Machine-learning estimates, not calculations

We ran estimated DFT (r2SCAN) on Mn$_\text{i}$ migration in BAs (F$\bar{4}$3m, No. 216) (zinc-blende, q=0) and found that its migration barrier is 1.69 eV.
We ran estimated hybrid DFT (HSE06) on a carbon substitutional on nitrogen complexed with a gallium substitutional on oxygen in sinoite (Si$_{2}$N$_{2}$O) and found that its E$_{b}$ for C$_\text{N}^{0}$ + Ga$_\text{O}^{+3}$ -> (C$_\text{N}$–Ga$_\text{O}$)$^{+3}$ (energy released on pairing) is 1.2 eV.
When In on Si's site next to Mg on Si's site in diamond cubic Si (Fd-3m) is calculated with ML-hybrid DFT (HSE06) (remark: shallow levels aren't counted), the (+1/0) CTL above the VBM is 0.08 eV.
We ran ML-hybrid DFT (HSE06) on a barium substitutional on hafnium complexed with the nickel interstitial in m-HfO$_{2}$ (remark: shallow levels aren't counted) and found that its (+1/0) CTL above the VBM is 1.53 eV.